Compound & Space group & Method & Estimated band gap [eV] \\
\hline
Ba7Bi2Te4 & P1 & ML-HSE06 hybrid DFT & 1.6 \\
GaBN₂ & No. 3 & ML-DD-RSH-CAM & 4.6 \\